Properties predicted by machine learning for known or invented materials (not simulated directly).

rhombohedral KNdS₂(0001) with an orthorhombic InVO₄(010) overlayer; ML-r²SCAN+rVV10 (remark: this method failed a lab check); work of separation: 0.40 J/m²
Tl2CdFe2Cu3O11 in R-3m; ML-r²SCAN+U; plasma frequency: 1.43 eV
Lu₂PuSe₅ in I4/m, (101) slab; ML-DFT-r2SCAN; surface energy: 0.48 J/m²
Ag₂Cd(SCN)₄ in C2/c; ML-DFT-r2SCAN; hole mass: 3.5 m_e
Pt₃Sn(111) in contact with antifluorite-structured Na₂O(111); ML-r²SCAN+rVV10 with HSE06 band edges; electron barrier: 2.28 eV
glassy Se₃₆Ta₃₃Te₃₁; ML-r²SCAN+rVV10 (remark: a learned potential made the glass); density: 7.65 g/cm³
amorphous S87Ge13 oxide; ML-r²SCAN+rVV10 (remark: a learned potential made the glass); density: 3.00 g/cm³
Ba3B6O11(OH)2 in Pc; ML-DFT-r2SCAN; estimated band gap: 5.50 eV
Mg₂Si₂Sb₃Bi in C2; ML-r²SCAN, quasi-harmonic to first order; mean linear thermal expansion at 300 K by r2SCAN: 5.5 10⁻⁶/K
Os(0001) on ZrSiO4(101) (zircon structure); ML-r²SCAN+rVV10 with HSE06 band edges; electron barrier: 3.28 eV
Sr₃(BO₃)₂ (strontium orthoborate) in R-3c, Si_{B} center; ML-r²SCAN with HSE06 band edges (remark: further charges may be stable); transition level above valence band (+1/0): 3.20 eV
RbDy3Se5 in Pnma, (100) surface; ML-r²SCAN+rVV10; surface energy: 0.56 J/m²
CsY3F10 in Fm-3m, F vacancy; ML-DFT-HSE06 (remark: further charges may be stable); transition level above valence band (+1/0): 7.57 eV
hexagonal WC(10-10) with a hexagonal TaB₂(0001) overlayer; ML-r²SCAN+rVV10 (remark: this method failed a lab check); work of separation: 6.23 J/m²
PtTe₂–single-layer h-BN interface; ML-r²SCAN+rVV10 with HSE06 band edges (remark: this method failed a lab check); electron barrier: 3.18 eV
Fm-3m Pt(100) on Fd-3m CoCr2O4(100); ML-r²SCAN+rVV10 with HSE06 band edges (remark: this method failed a lab check); electron barrier: 1.96 eV
amorphous Hf42Zr43Co15; ML-DFT-r2SCAN (remark: a learned potential made the glass); formation energy: 0.01 eV/atom
Ag2RaS2 in R-3m; ML-DFT-HSE06; estimated band gap: 1.75 eV
TiIn₃₁P₃₂ in P-43m; ML-r²SCAN+rVV10; formation energy: -0.36 eV per atom
KSr₇Bi₃Te₃ in R3, (0001) slab, from the bulk band edges; ML-DFT-HSE06; ionization energy: 2.75 eV
VPt/AlN(000-1) Schottky junction; ML-r²SCAN with HSE06 band edges (remark: this method failed a lab check); electron barrier: 2.27 eV
Be2HfO4 in Pc; ML-r²SCAN, quasi-harmonic to first order; mean linear thermal expansion at 300 K by r2SCAN: 5.8 10⁻⁶/K
cubic Ar(100)/half-Heusler YPtSb(110) heterostructure; ML-r²SCAN+rVV10 with HSE06 band edges; valence offset (film less substrate): -7.25 eV
PbTeO₃ (lead tellurite) in P2₁/c; ML-DFT-r2SCAN; hole mass: 2.71 m_e